The following values are all machine-learning estimates of the named functional's results, rather than calculations or measurements. Some random noise has been added.

The value we adopt for the ML-estimated r2SCAN work of separation (relaxed separated slabs minus the joined interface, per unit area, with the impurity on its preferred side) of CoAl(110) on TaN(11-20) (ε-TaN structure) with 6.4e14 atoms/cm² of F between them (remark: not checked against measurements) is 0.3 J/m2.
The ML-estimated r2SCAN+rVV10 result for the interfacial work of separation (both surfaces relaxed, impurity retained by the one that binds it more strongly) of Sb(0001) bonded to WO2(111) (tugarinovite structure) with an amount of S equivalent to 1.00 ML in between (remark: this method has passed no lab check, and failed one on pairs that react) is 0.53 J/m².
For an overlayer of Au(001) on SnO2(100) (rutile structure) with S impurities at 9.9e14 cm⁻² at the buried interface (remark: not checked against measurements), the work of separation (relaxed separated slabs minus the joined interface, per unit area, with the impurity on its preferred side) at the ML-estimated r2SCAN level of theory is 0.2 J/m².
Within ML-estimated r2SCAN+rVV10, the relaxed film-substrate work of separation for Ag(111) on Ta2O5(100) (B-type pentoxide structure) with Cl impurities at 1.9e14 cm⁻² where the two meet (remark: this method failed a lab check: a work of adhesion's change between two substrates) comes to about 0.68 J/m².
ML-estimated r2SCAN+rVV10 | the Pd(111)-on-β-silicon nitride-type Si3N4(10-10) interface carrying 6.8e14 atoms/cm² of O (remark: this method failed its lab check) | work of separation (relaxed, with the impurity staying on whichever surface gives the lower energy) | about 2.0 J/m2
ML-estimated r2SCAN | Ru-ended RuSi(111) (caesium chloride structure) covered first with a sheet density of 1.3e15 H atoms per cm² and then with TiN(001) (remark: not checked against measurements) | relaxed work of adhesion | 0.9 J/m2
As for Rh(111) on β-gallia-type Ga2O3(010) with O at a coverage of 3/4 ML where the two meet (remark: this method failed a lab check: a work of adhesion's change between two substrates), the work of adhesion (energy per area to part the interface into relaxed surfaces, leaving the impurity where the energy is lower) with ML-estimated r2SCAN+rVV10 comes out at about 1.23 J/m2.
Using ML-estimated r2SCAN+rVV10, we find that the relaxed work of separation (cost per unit area of detaching the film, with the impurity on the more favourable face) for a layer of CuZn(110) on a substrate of CoSi(110) (FeSi structure) with O at an areal density of 9.2 nm^-2 sandwiched between them (remark: this method has passed no lab check, and failed one on pairs that react) is about 1.6 J/m2.
Property: relaxed work of separation (cost per unit area of detaching the film, with the impurity on the more favourable face); system: In(101) in contact with C40-type NbSi2(0001) across an interface containing 7.6 atoms of H per square nanometre (remark: not checked against measurements); ML-estimated r2SCAN value: about 1.2 J/m².
Density functional theory with ML-estimated r2SCAN puts the work of separation for a film of Pt(111) on Pt-ended delafossite-type PtCoO2(0001) with 2.1e14 atoms/cm² of F at the interface (remark: not checked against measurements) at 3.0 J/m².
